Estimated by a model fitted to DFT

surrogate HSE06 predicts that the beryllium-chlorine pair (Be_i–Cl_C) in 4H-silicon carbide (P63mc) has a pairing energy (neutral pair from neutral constituents, positive if bound) of 1.28 eV.